# Estimates from a network trained on simulations

monoclinic Ba-Au-Sn compound BaAu2Sn2 [C2/m]; ML-DFT (r2SCAN); ρ0 × λ 16.6 ×10⁻¹⁶ Ω m²